Machine-learning estimates, not calculations

ML-estimated HSE predicts that copper in an interstitial position next to a substitutional phosphorus impurity at the oxygen site in m-hafnium oxide (remark: shallow levels aren't counted) has a (+6/+4) transition level above the valence band of 1.67 eV.